# Values estimated by a neural network for possibly hypothetical materials (not first-principles results)

InₓAl₁₋ₓAs (x = 0.5)/GaSb heterojunction, pseudomorphic on GaSb(110) by ML-HSE06+SOC (remark: this method failed a lab check) => band offset VBM(In₀.₅Al₀.₅As) − VBM(GaSb) -0.7 eV
ZnSe/InₓGa₁₋ₓP (x = 0.4375) heterojunction, pseudomorphic on GaAs(001) by ML-HSE06+SOC (remark: this method failed a lab check) => band offset VBM(ZnSe) − VBM(In₀.₄₃₇₅Ga₀.₅₆₂₅P) -0.4 eV
CdS0.1875Te0.8125/Hg0.6875Mg0.3125Te on CdTe(001) by ML-HSE06+SOC (remark: this method failed a lab check) => band offset VBM(CdS₀.₁₈₇₅Te₀.₈₁₂₅) − VBM(Hg₀.₆₈₇₅Mg₀.₃₁₂₅Te) -0.2 eV
Si₁₋ₓGeₓ (x = 0.40625)/Si₀.₇₁₈₇₅Ge₀.₂₁₈₇₅Sn₀.₀₆₂₅ heterojunction, pseudomorphic on Si(001) by ML-HSE06+SOC (remark: this method failed a lab check) => band offset VBM(Si₀.₅₉₃₇₅Ge₀.₄₀₆₂₅) − VBM(Si₀.₇₁₈₇₅Ge₀.₂₁₈₇₅Sn₀.₀₆₂₅) 0.0 eV
In₀.₇₅Al₀.₀₆₂₅Ga₀.₁₈₇₅P/GaAs heterojunction, pseudomorphic on In₀.₁₂₅Al₀.₈₇₅As(001) by ML-HSE06+SOC (remark: this method failed a lab check) => band offset VBM(In₀.₇₅Al₀.₀₆₂₅Ga₀.₁₈₇₅P) − VBM(GaAs) -0.5 eV
ZnₓCd₁₋ₓSe (x = 0.25)/HgₓMg₁₋ₓSe (x = 0.125) heterojunction, pseudomorphic on InP(110) by ML-HSE06+SOC (remark: this method failed a lab check) => band offset VBM(Zn₀.₂₅Cd₀.₇₅Se) − VBM(Hg₀.₁₂₅Mg₀.₈₇₅Se) 0.6 eV
InSb/Hg₀.₄₃₇₅Cd₀.₅₆₂₅S₀.₃₇₅Te₀.₆₂₅ heterojunction, pseudomorphic on InSb(110) by ML-HSE06+SOC (remark: this method failed a lab check) => band offset VBM(InSb) − VBM(Hg₀.₄₃₇₅Cd₀.₅₆₂₅S₀.₃₇₅Te₀.₆₂₅) 0.5 eV
GaSb/Cd₀.₉₃₇₅Mg₀.₀₆₂₅S₀.₃₁₂₅Se₀.₅₆₂₅Te₀.₁₂₅ heterojunction, pseudomorphic on MgSe(001) by ML-HSE06+SOC (remark: this method failed a lab check) => band offset VBM(GaSb) − VBM(Cd₀.₉₃₇₅Mg₀.₀₆₂₅S₀.₃₁₂₅Se₀.₅₆₂₅Te₀.₁₂₅) 1.5 eV
InP₁₋ₓSbₓ (x = 0.1875)/InₓGa₁₋ₓAs (x = 0.4375) heterojunction, pseudomorphic on AlAs₀.₂₅Sb₀.₇₅(001) by ML-HSE06+SOC (remark: this method failed a lab check) => band offset VBM(InP₀.₈₁₂₅Sb₀.₁₈₇₅) − VBM(In₀.₄₃₇₅Ga₀.₅₆₂₅As) -0.2 eV
AlAs₁₋ₓSbₓ (x = 0.3125)/HgₓCd₁₋ₓSe (x = 0.25) heterojunction, pseudomorphic on Zn₀.₅₇₅Cd₀.₄₂₅Se(001) by ML-HSE06+SOC (remark: this method failed a lab check) => band offset VBM(AlAs₀.₆₈₇₅Sb₀.₃₁₂₅) − VBM(Hg₀.₂₅Cd₀.₇₅Se) 0.5 eV
AlAs₁₋ₓSbₓ (x = 0.0625)/AlP heterojunction, pseudomorphic on GaAs(110) by ML-HSE06+SOC (remark: this method failed a lab check) => band offset VBM(AlAs₀.₉₃₇₅Sb₀.₀₆₂₅) − VBM(AlP) 0.6 eV
Ge0.875Sn0.125/Si0.09375Ge0.90625 on Si0.75Ge0.25(001) by ML-HSE06+SOC (remark: this method failed a lab check) => band offset VBM(Ge₀.₈₇₅Sn₀.₁₂₅) − VBM(Si₀.₀₉₃₇₅Ge₀.₉₀₆₂₅) 0.4 eV
AlₓGa₁₋ₓAs (x = 0.375)/InₓGa₁₋ₓP (x = 0.5) heterojunction, pseudomorphic on Al₀.₂₅Ga₀.₇₅As(001) by ML-HSE06+SOC (remark: this method failed a lab check) => band offset VBM(Al₀.₃₇₅Ga₀.₆₂₅As) − VBM(In₀.₅Ga₀.₅P) 0.3 eV
ZnS₁₋ₓSeₓ (x = 0.125)/Al₀.₀₆₂₅Ga₀.₉₃₇₅As₀.₄₃₇₅P₀.₅₆₂₅ heterojunction, pseudomorphic on GaAs(001) by ML-HSE06+SOC (remark: this method failed a lab check) => band offset VBM(ZnS₀.₈₇₅Se₀.₁₂₅) − VBM(Al₀.₀₆₂₅Ga₀.₉₃₇₅As₀.₄₃₇₅P₀.₅₆₂₅) -1.1 eV
GaAs₁₋ₓSbₓ (x = 0.8125)/AlAs₁₋ₓSbₓ (x = 0.4375) heterojunction, pseudomorphic on In₀.₅Al₀.₅As(001) by ML-HSE06+SOC (remark: this method failed a lab check) => band offset VBM(GaAs₀.₁₈₇₅Sb₀.₈₁₂₅) − VBM(AlAs₀.₅₆₂₅Sb₀.₄₃₇₅) 0.8 eV
MgSe0.6875Te0.3125/InSb on GaSb(110) by ML-HSE06+SOC (remark: this method failed a lab check) => band offset VBM(MgSe₀.₆₈₇₅Te₀.₃₁₂₅) − VBM(InSb) -2.2 eV
InAs₁₋ₓSbₓ (x = 0.0625)/In₀.₃₁₂₅Al₀.₃₇₅Ga₀.₃₁₂₅As₀.₅Sb₀.₅ heterojunction, pseudomorphic on In₀.₉₃₇₅Ga₀.₀₆₂₅As(110) by ML-HSE06+SOC (remark: this method failed a lab check) => band offset VBM(InAs₀.₉₃₇₅Sb₀.₀₆₂₅) − VBM(In₀.₃₁₂₅Al₀.₃₇₅Ga₀.₃₁₂₅As₀.₅Sb₀.₅) -0.1 eV
InₓGa₁₋ₓAs (x = 0.6875)/In₀.₃₇₅Al₀.₆₂₅As₀.₅Sb₀.₅ heterojunction, pseudomorphic on GaSb(001) by ML-HSE06+SOC (remark: this method failed a lab check) => band offset VBM(In₀.₆₈₇₅Ga₀.₃₁₂₅As) − VBM(In₀.₃₇₅Al₀.₆₂₅As₀.₅Sb₀.₅) 0.0 eV
Al₀.₁₂₅Ga₀.₈₇₅As₀.₇₅P₀.₂₅/In₀.₅₆₂₅Ga₀.₄₃₇₅As₀.₇₅P₀.₂₅ heterojunction, pseudomorphic on GaAs(001) by ML-HSE06+SOC (remark: this method failed a lab check) => band offset VBM(Al₀.₁₂₅Ga₀.₈₇₅As₀.₇₅P₀.₂₅) − VBM(In₀.₅₆₂₅Ga₀.₄₃₇₅As₀.₇₅P₀.₂₅) -0.2 eV
In0.3125Al0.1875Ga0.5As0.625P0.375/In0.4375Al0.5625As on InP(001) by ML-HSE06+SOC (remark: this method failed a lab check) => band offset VBM(In₀.₃₁₂₅Al₀.₁₈₇₅Ga₀.₅As₀.₆₂₅P₀.₃₇₅) − VBM(In₀.₄₃₇₅Al₀.₅₆₂₅As) 0.2 eV
GaAs0.8125P0.1875/AlAs0.4375Sb0.5625 on InP(001) by ML-HSE06+SOC (remark: this method failed a lab check) => band offset VBM(GaAs₀.₈₁₂₅P₀.₁₈₇₅) − VBM(AlAs₀.₄₃₇₅Sb₀.₅₆₂₅) 0.1 eV
In0.375Al0.625As/In0.75Al0.25As0.375P0.625 on InP(001) by ML-HSE06+SOC (remark: this method failed a lab check) => band offset VBM(In₀.₃₇₅Al₀.₆₂₅As) − VBM(In₀.₇₅Al₀.₂₅As₀.₃₇₅P₀.₆₂₅) 0.1 eV
In0.125Al0.5625Ga0.3125N/In0.25Al0.375Ga0.375N on Al0.25Ga0.75N(0001) by ML-HSE06+SOC (remark: this method failed a lab check) => band offset VBM(In₀.₁₂₅Al₀.₅₆₂₅Ga₀.₃₁₂₅N) − VBM(In₀.₂₅Al₀.₃₇₅Ga₀.₃₇₅N) -0.3 eV
Hg0.5625Zn0.4375Se/In0.8125Al0.1875P on In0.625Al0.375As(001) by ML-HSE06+SOC (remark: this method failed a lab check) => band offset VBM(Hg₀.₅₆₂₅Zn₀.₄₃₇₅Se) − VBM(In₀.₈₁₂₅Al₀.₁₈₇₅P) 0.0 eV